Estimates, from a fitted model

Each compound, then its ML-estimated C11 [GPa]
Bi2Br7CsI6La2, 26.9
Pd0.1Cu0.9, 190
Mg3Ga2Si3O12, 279
TeC, 55
NbSeNi, 207
Ni2Sn, 218
CuHICl2, 23.2
terbium aluminum cobalt silicide (TbAl9Co4Si6), 240
intermetallic Ba3Ti, 19.1
Zn0.6956Ba0.0444Fe0.18Mg0.08Al2O4, 286
cesium rubidium fluoride (Cs0.1Rb0.9F), 54
TaSi0.6P1.4, 327
intermetallic FeSc, 131
RbTlBr2, 30.4
B0.8O0.2, 509
CoCu2Ni7, 268
MoNbCr, 336
Cu0.04Be1.96SiO4, 328
LiTa2ClO8, 135
TaB0.9108Si0.0792, 544
Ti0.81V0.19, 144
intermetallic Co0.98Fe0.02, 270
Fe2.925Ca0.081Mg0.069Al1.615La0.285Si3O12, 290
SeO, 24.7